About these data: all values are estimated by a machine-learned model of the named method and are neither calculated nor measured. Some random noise has been added.

The ML-predicted DFT-r2SCAN prediction for the segregation energy (final minus initial energy as the dopant leaves the semiconductor interior for the best interface site) of a single vanadium interstitial at the boundary between silicon(111) and a film of Sc5Si3 (Mn5Si3 type) (remark: an idealized interface) is -2.7 eV.
Our ML-predicted DFT-HSE06 estimate of the association energy (energy cost of separating the pair) for neutral pair from neutral constituents for a phosphorus substitutional on cadmium neighboring an oxygen substitutional on tellurium in zinc blende CdTe (F-43m) is 1.7 eV.
With exchange and correlation described by ML-predicted DFT-r2SCAN, the segregation energy (final minus initial energy as the dopant leaves the semiconductor interior for the best interface site) for one Ag atom in an interstitial position at the interface of PdIn (CsCl type) on germanium(100) (remark: an idealized interface) is -2.0 eV.
Checked the ML-predicted DFT-r2SCAN segregation energy (final minus initial energy as the dopant leaves the semiconductor interior for the best interface site) for the Sb-on-Si substitution at the interface of silicon(111) with an overlayer of platinum (remark: an idealized interface) and got -0.8 eV.
Evaluating the E_bind (positive means attraction) for neutral pair from neutral constituents for H on O's site next to Sb on O's site in hexagonal La2O3 (P-3m1) with ML-predicted DFT-HSE06 gives 0.4 eV.
Turning to a single Ni interstitial added to a monovacancy with two Be substituted in its first shell in diamond cubic silicon (remark: all defects neutral), the ML-predicted DFT-HSE06 incremental interstitial binding energy amounts to 2.39 eV.
In the case of a pair made of a substitutional bismuth dopant and a substitutional beryllium dopant in germanium, the complex binding energy for neutral pair from neutral constituents (> 0 is attractive) from ML-predicted DFT-HSE06 is 1.3 eV.
In the ML-predicted DFT-r2SCAN description of the bismuth(0001)/molybdenum disilicide (110) junction incorporating Ti at an areal density of 11.3 nm^-2 (remark: not checked against measurements), the relaxed separation work is about 2.4 J m⁻².
With ML-predicted DFT-r2SCAN, the segregation energy for In on a host lattice site sitting between the tantalum digermanide (CrSi2 type) film and the silicon(100) surface (remark: an idealized interface) is -1.1 eV.
Estimated minimum segregation energy (interface minus semiconductor interior, at the most favourable site) for the In-on-Ge substitution at the plane of contact between amorphous lutetium oxide and germanium(100) (remark: an idealized interface; a learned potential made the glass) (ML-predicted DFT-r2SCAN): about -0.2 eV.
We report the ML-predicted DFT-HSE06 binding energy (positive if they attract) (between neutral defects) for the B(Ga)–Mn(Ga) pair in alpha-GaN as 1.3 eV.
ML-predicted DFT-HSE06 puts the binding energy E_b for neutral defects (positive = bound) for Cr on Al's site next to interstitial Cr in wurtzite AlN (P63mc) at about 1.87 eV.
